amorphous In23Ag7S64Se6 / ML-r2SCAN with HSE06's shift (remark: a learned potential made the glass; this method failed a lab check) / estimated Eg (Tauc) 1.53 eV
rhombohedral InBO3 (indium borate) (R3), (11-20) facet / an ML model of the study of adsorption in HSE06 (starting from r2SCAN's structures) / energy of hydrogen adsorption with the Heyd–Scuseria–Ernzerhof (HSE06) functional -0.10 eV